Approximate values from a learned model for materials that may not exist (not calculations)

When ML SnS2 contacted by Al(110) is calculated with ML-r2SCAN+rVV10, the unrelaxed work of separation W_sep is 7.56 J m⁻².
We ran an ML model of a dielectric-dependent hybrid+SOC on SrZr0.25Sn0.75O3/K0.5Ag0.5TaO3 grown on Sr0.5Pb0.5Zr0.5Ti0.5O3(001) (remark: this method failed a lab check) and found that its valence band discontinuity ΔEv (positive if higher in the first layer) is -0.77 eV.
We ran ML-hybrid DFT (HSE06) on a BaMg2N2(0001) slab [P-3m1] (from the bulk band edges) and found that its E_vac − E_VBM is 2.73 eV.
When a Sr self-interstitial in BaSr3Pr4B12O28 [Cm] is calculated with ML-r2SCAN with HSE06 band edges (remark: further charges may be stable; 4f levels left out), the (0/+) defect level above the top of the valence band is 5.62 eV.
When Cu3NiO6 [C2/m] is calculated with ML-r2SCAN+U, the predicted band gap is 0.07 eV.
We ran ML-DFT (r2SCAN) on LiY2Zn3Cu4Ag3 [C222] and found that its free-carrier plasma frequency is 5.23 eV.
We ran ML-r2SCAN+rVV10 on monolayer WS2 on Cu3Au(111) and found that its unrelaxed work of separation W_sep is 0.71 J m⁻².
We ran ML-r2SCAN+U on MgCo2F6 [R3] (remark: without LO-TO splitting) and found that its highest optical phonon frequency at Γ is 523 cm⁻¹.
We ran an ML model of a dielectric-dependent hybrid+SOC on La0.5Bi0.5Al0.25Sc0.75O3/SrHf0.5Sn0.5O3 grown on PbZr0.25Ge0.75O3(001) (remark: this method failed a lab check) and found that its conduction band discontinuity ΔEc (positive if higher in the second layer) is 1.85 eV.
When zinc manganite [P-3] is calculated with ML-GW (G0W0 from r2SCAN), the predicted band gap is 1.77 eV.
When a ScCuGeSi(102) slab [P4/nmm] is calculated with ML-DFT (r2SCAN), the electron work function is 4.21 eV.
We ran ML-r2SCAN+rVV10 on C8H2I3NO4Pb [P3_1] and found that its hole effective mass mh* is 2.52 m_0.
We ran ML-r2SCAN+U on FeZr2O5 [C2/c] and found that its hole effective mass mh* is 22.1 m_0.
When Fddd TiGe2(111) on I4/mmm Dy2O2Te(101) is calculated with ML-r2SCAN+rVV10 with HSE06 band edges (remark: this method failed a lab check; 4f levels left out), the barrier height ΦBn is 1.17 eV.
We ran ML-DFT (r2SCAN) on Rh6PtAl [Amm2] and found that its formation energy from the elements is -0.28 eV atom⁻¹.
When AlBrF2 [Cc] is calculated with ML-DFT (r2SCAN), the formation energy from the elements is -2.99 eV atom⁻¹.
When a TlCu2H3P2O8F2(001) slab [C2/m] is calculated with ML-DFT (r2SCAN), the E_vac − E_VBM is 6.44 eV.
When the interface between YB2 and diamond(111) is calculated with ML-r2SCAN with HSE06 band edges (remark: this method failed a lab check), the barrier height ΦBn is 4.23 eV.
When Ca2V3O8 [C2/m] is calculated with ML-DFT (r2SCAN), the static relative permittivity is 24.7.
When AcAgBi2O2 [P-42m] is calculated with ML-hybrid DFT (HSE06), the predicted band gap is 0.00 eV.
We ran ML-DFT (r2SCAN) on Ca4GeSi [Cmmm] and found that its free-carrier plasma frequency is 1.45 eV.
We ran ML-r2SCAN+rVV10 on Cs6InS4 [P63mc] and found that its free-carrier plasma frequency is 0.80 eV.
When Y3Ir2Ga2 [Pbcm] is calculated with ML-DFT (r2SCAN), the predicted band gap is 0.00 eV.
When glassy 33.3In2O3–58.7WO3–8HfO2 (mol%) is calculated with ML-DFT (r2SCAN) (remark: a learned potential made the glass), the low-frequency dielectric constant is 13.3.
When CaSi2S5 [C2/c] is calculated with ML-DFT (r2SCAN), the hole effective mass mh* is 2.35 m_0.
We ran ML-DFT (r2SCAN) on a BaSr11(111) slab [Pm-3m] and found that its electron work function is 2.63 eV.
We ran ML-r2SCAN with HSE06 band edges on Cs vacancy in CsHF2 [I4/mcm] (remark: further charges may be stable) and found that its (-/0) defect level above the top of the valence band is 2.74 eV.
When In0.1875Al0.75Ga0.0625As0.375P0.625/In0.25Al0.125Ga0.625As0.875P0.125 grown on In0.25Ga0.75P(110) is calculated with ML-HSE06+SOC (remark: this method failed a lab check), the valence band discontinuity ΔEv (positive if higher in the first layer) is -0.73 eV.
We ran ML-r2SCAN+rVV10 on Tl(0001) on Ta3N5(110) (pseudobrookite structure) (remark: this method failed a lab check) and found that its work of interfacial separation per unit area is 0.72 J m⁻².
When CaMoO4(001) covered by La(111) is calculated with ML-r2SCAN+rVV10 with HSE06 band edges, the barrier height ΦBn is 0.46 eV.
When Cs8ZnHgO6 [P42/mcm] is calculated with ML-hybrid DFT (HSE06), the predicted band gap is 2.31 eV.
We ran ML-hybrid DFT (HSE06) on Rb2CrF5 [Pnma] and found that its electronic contribution to the dielectric constant is 2.16.